Machine-learning estimates, not calculations

| formula | functional | remark | result |
|---|---|---|---|
| L10 NbIr (101)/bcc W (110) interface | ML-r2SCAN+rVV10 | - | ideal work of separation (W_sep) 5.32 J m⁻² |
| Pm-3n V3Si(100) on I4/mmm CsAuCl3(001) | ML-r2SCAN+rVV10 | this method failed a lab check: work of separation | ideal work of separation (W_sep) 0.9 J m⁻² |
| hexagonal Sc5Si3 (0001)/tetragonal CsN3 (100) interface | ML-r2SCAN+rVV10 | this method failed a lab check: work of separation | ideal work of separation (W_sep) 1.22 J m⁻² |
| Fd-3m Si(111) on Fddd BaAu2P4(001) | ML-r2SCAN+rVV10 | - | ideal work of separation (W_sep) 2.12 J m⁻² |
| I4/mcm Mo5Ge3(101) on Pnnm CrB4(001) | ML-r2SCAN+rVV10 | - | ideal work of separation (W_sep) 3.98 J m⁻² |
| tetragonal MnPd (110)/cubic ZrB12 (111) interface | ML-r2SCAN+rVV10 | - | ideal work of separation (W_sep) 4.02 J m⁻² |
| Sn(100) on YAlO3(100) (orthorhombic perovskite structure) | ML-r2SCAN+rVV10 | this method failed a lab check: a work of adhesion's change between two substrates | separation work 0.74 J m⁻² |
| α-Pt2Si (100)/tetragonal Si3Ge (210) [diamond structure (310)] interface | ML-r2SCAN+rVV10 | this method failed a lab check: work of separation | ideal work of separation (W_sep) 2.54 J m⁻² |
| Pnma Ru4Si3(001) on R-3m RbErS2(0001) | ML-r2SCAN+rVV10 | this method failed a lab check: work of separation | ideal work of separation (W_sep) 0.38 J m⁻² |
| fcc Co (100)/monoclinic SrGa4O7 (110) interface | ML-r2SCAN+rVV10 | this method failed a lab check: work of separation | ideal work of separation (W_sep) 1.34 J m⁻² |
| Fm-3m CoSi2(111) on Pm-3m VIr3(110) | ML-r2SCAN+rVV10 | - | ideal work of separation (W_sep) 4.42 J m⁻² |
| Al(111) on C-ended Ti3AlC(111) (antiperovskite structure) | ML-r2SCAN+rVV10 | this method has passed no lab check, and failed one on pairs that react | separation work 3.11 J m⁻² |
| cubic LuMg (100)/MAX-phase Ti2AlN (0001) interface | ML-r2SCAN+rVV10 | - | ideal work of separation (W_sep) 3.04 J m⁻² |
| δ-Ni2Si (100)/fcc Ac (100) interface | ML-r2SCAN+rVV10 | - | ideal work of separation (W_sep) 3.04 J m⁻² |
| P42/mnm RuO2(101) on Im-3m Na(110) | ML-r2SCAN+rVV10 | - | ideal work of separation (W_sep) 1.96 J m⁻² |
| tetragonal CoPt (100)/MoSi2-type TaNi2 (001) interface | ML-r2SCAN+rVV10 | - | ideal work of separation (W_sep) 4.43 J m⁻² |
| Co (0001) in contact with rock salt-structured KBr (001) | ML-r2SCAN+rVV10 | this method failed a lab check: a work of adhesion's change between two substrates | separation work 0.42 J m⁻² |
| orthorhombic Nb2B3 (010)/orthorhombic BaZnF4 (010) interface | ML-r2SCAN+rVV10 | this method failed a lab check: work of separation | ideal work of separation (W_sep) 0.68 J m⁻² |
| R-3 CaPdF6(01-12) on Pnma YCrO3(001) | ML-r2SCAN+rVV10 | - | ideal work of separation (W_sep) 1.5 J m⁻² |
| orthorhombic VB (010)/hexagonal LiO (11-20) interface | ML-r2SCAN+rVV10 | this method failed a lab check: work of separation | ideal work of separation (W_sep) 6.15 J m⁻² |
| Pt(001) on C(110) (diamond structure) | ML-r2SCAN+rVV10 | this method failed its lab check | separation work 4.36 J m⁻² |
| tetragonal CrO2 (101)/hexagonal PrBr3 (10-10) interface | ML-r2SCAN+rVV10 | this method failed a lab check: work of separation | ideal work of separation (W_sep) 0.64 J m⁻² |
| orthorhombic Nb2B3 (010)/tetragonal Nb3B2 (100) interface | ML-r2SCAN+rVV10 | - | ideal work of separation (W_sep) 5.02 J m⁻² |
| hexagonal Hf5Ge3 (10-11)/rhombohedral RbSmO2 (10-14) interface | ML-r2SCAN+rVV10 | this method failed a lab check: work of separation | ideal work of separation (W_sep) 1.42 J m⁻² |